Estimates, from a fitted model

# ML-estimated characteristic Debye temperature [kelvin]; ML-estimated energy of formation [eV per atom]; ML-estimated bulk modulus [GPa]
La(SiRh)2 = 362 -1.06 120
intermetallic NdSnIr2 = 228 -0.67 147
Tb2Ti2S2Se5 = 248 -1.67 65
ZrP2O6F2 = 397 -2.99 33.2
Cs0.92K1.08 = 55.1 -0.03 2.41
Ba3Ni6In6Ga2Sb14 = 219 -0.42 62
intermetallic LuInBa = 164 -0.41 31.4
intermetallic ScW = 271 0.03 132
NdCo10W2 = 358 -0.05 181
Nd2P5Ru3 [C2/c] = 398 -1.04 141
Hf0.055Ti0.495Ta0.44V0.01C = 666 -0.90 280
intermetallic Nd4NiIn = 185 -0.38 46.6
Ag(NiSe)2 = 220 -0.26 80
AlAs0.1Sb0.9 = 302 -0.29 58
potassium iron fluoride (K6FeF8) = 328 -2.86 38.1
NaLu(WO4)2 = 315 -2.66 117
intermetallic WLa2 = 154 0.14 48.2
CeN2Pd5 = 252 -0.48 164
intermetallic Li3Lu = 200 0.03 19.7
YCoGe5 = 340 -0.40 98
LiC3Br13 = 124 -0.17 8.7
Co2CS = 446 -0.12 170
GeLuTl = 181 -0.47 67
barium magnesium manganese phosphide (BaMg0.1Mn1.9P2) = 340 -0.94 54
intermetallic Co3PrCu [I4mm] = 277 -0.10 103
HfSi2Rh = 407 -0.88 179
samarium osmium antimonide (SmOsSb) = 252 -0.65 126
barium nickel silicide (BaNiSi3) = 417 -0.44 80
MgB4Mn3 = 749 -0.35 171
palladium lithium silicide (Pd11.494Li4.926Si4) = 280 -0.68 135
Be5SbB2 = 734 -0.04 115
intermetallic CeGa2Ni = 278 -0.66 89